ML estimates (not first-principles results).

rhombohedral RhCu3(10-17) (space group No. 166) was studied in ML-r²SCAN, where its electron work function equals 4.82 eV.
Sn3SrY8Cu4O20 (space group Pm) was studied in ML-r²SCAN, where its heat of formation equals -2.77 eV per atom.
IrO2(110) (P42/mnm)/Sm2O2S(01-11) (P-3m1) was studied in ML-r²SCAN+rVV10 with HSE06 band edges (remark: this method failed a lab check; 4f levels left out), where its barrier height Φ_Bn equals 2.66 eV.
Within ML-r²SCAN, trigonal Rb3Na(SnO3)2 (space group No. 164) is found to have an estimated electronic band gap of 2.80 eV.
Within ML-r²SCAN+rVV10, SrPd2Ga (space group R-3m) is found to have a B_0 of 69 GPa.
cubic MgSr4Ga (space group No. 216) was studied in ML-r²SCAN, where its heat of formation equals -0.16 eV per atom.
monoclinic Be3SiO (space group No. 15) was studied in ML-r²SCAN, where its average linear thermal expansivity at room temperature equals 10.6 10⁻⁶/K.
hexagonal Sc7Zn3Co4P5 (space group No. 173) was studied in ML-r²SCAN, where its heat of formation equals -0.96 eV per atom.
amorphous As87Y9Ta4 oxynitride with 32% N was studied in an ML model of a learned potential, where its density (d) equals 4.41 g/cc.
ScGeCl in bilayer form was studied in ML-r²SCAN+rVV10 (remark: this method failed a lab check), where its work of adhesion equals 0.289 J/m2.
Within ML-r²SCAN+rVV10, the arsenene monolayer/TaC(100) interface is found to have an unrelaxed separation energy per unit area of 0.93 J/m2.
orthorhombic BaCuScTe3 (space group No. 63) was studied in ML-r²SCAN and r²SCAN+rVV10, where its static dielectric constant κ equals 19.7.